TmBi2O4I in P4/mmm, #123 (T/K = 300) was studied in ML-r²SCAN, where its isotopically pure lattice thermal conductivity equals 5.5 W/mK. Within ML-r2SCAN+rVV10, LaBiSe3 in I4/m, #87 (T/K = 300) is found to have an isotopically pure lattice thermal conductivity of 1.10 W/mK. Within ML-r²SCAN, CdZnSi2P4 in I-4 is found to have an isotope-pure κ_ph at T = 300 K, averaged over directions (BTE, r2SCAN) of 16.1 W/mK. SrGeSeO6 in P312, #149 (T/K = 300) was studied in ML-r²SCAN, where its isotopically pure lattice thermal conductivity equals 11.0 W/mK. RbFe2Se3 in Cmcm, #63 was studied in ML-r2SCAN+rVV10, where its isotope-pure κ_ph at T = 300 K, averaged over directions (BTE, r2SCAN) equals 0.95 W/mK. Within ML-r²SCAN, KLiAl2Ge4O12 in C2, #5 is found to have an isotope-pure κ_ph at T = 300 K, averaged over directions (BTE, r2SCAN) of 3.22 W/mK. Sb2TeS2 in R3m, #160 (T/K = 300) was studied in ML-r2SCAN+rVV10, where its isotopically pure lattice thermal conductivity equals 1.25 W/mK. Within ML-r²SCAN, Mg2WO5 in C2/c, #15 (temperature: 300) is found to have an isotope-pure κ_ph at T = 300 K, averaged over directions (BTE, r2SCAN) of 4.6 W/mK. NaVO3 in C2/c, #15 was studied in ML-r²SCAN, where its isotope-pure κ_ph at T = 300 K, averaged over directions (BTE, r2SCAN) equals 1.43 W/mK. Na3LiMn4P4 in P4/mmm, #123 (T/K = 300) was studied in ML-r²SCAN, where its isotopically pure lattice thermal conductivity equals 4.5 W/mK. Tl4Co2CSO12 in P-1 (at 300 K) was studied in ML-r2SCAN+U, where its isotopically pure lattice thermal conductivity equals 0.61 W/mK. (H3O)2NaAlF6 in Pa-3, #205 (T/K = 300) was studied in ML-r²SCAN, where its isotopically pure lattice thermal conductivity equals 2.07 W/mK. Within ML-r²SCAN, SrBaO2 in I213, #199 (T/K = 300) is found to have an isotopically pure lattice thermal conductivity of 2.75 W/mK. Gd3TaBi3SbO16 in C2/c, #15 (T/K = 300) was studied in ML-r²SCAN, where its isotopically pure lattice thermal conductivity equals 2.22 W/mK. Within ML-r²SCAN, Rb4HfSbAsO8 in P-1, #2 is found to have an isotope-pure κ_ph at T = 300 K, averaged over directions (BTE, r2SCAN) of 0.86 W/mK. La2Si2As2N3H in P21 (temperature: 300) was studied in ML-r²SCAN, where its isotope-pure κ_ph at T = 300 K, averaged over directions (BTE, r2SCAN) equals 6.1 W/mK. Bi2Si2O7 in C2/c, #15 (T/K = 300) was studied in ML-r2SCAN+U, where its isotopically pure lattice thermal conductivity equals 1.75 W/mK. Within ML-r2SCAN+rVV10, Pr2Br5 in P21/m, #11 (T/K = 300) is found to have an isotopically pure lattice thermal conductivity of 1.57 W/mK. Y2SO6 in P321 was studied in ML-r²SCAN, where its isotope-pure κ_ph at T = 300 K, averaged over directions (BTE, r2SCAN) equals 3.05 W/mK. Within ML-r²SCAN, BiAs3O6 in P-1, #2 (T/K = 300) is found to have an isotopically pure lattice thermal conductivity of 1.37 W/mK. Within ML-r²SCAN, CClF3 in Cmc21 (at 300 K) is found to have an isotopically pure lattice thermal conductivity of 1.15 W/mK. Ca2MgSeS2 in P3m1, #156 was studied in ML-r2SCAN+rVV10, where its isotope-pure κ_ph at T = 300 K, averaged over directions (BTE, r2SCAN) equals 6.6 W/mK. Ca2ZnAs2 in Ibam was studied in ML-r²SCAN, where its isotope-pure κ_ph at T = 300 K, averaged over directions (BTE, r2SCAN) equals 2.36 W/mK. AlCr3Ga2Se9 in P21212 (temperature: 300) was studied in ML-r2SCAN+rVV10, where its isotope-pure κ_ph at T = 300 K, averaged over directions (BTE, r2SCAN) equals 8.1 W/mK.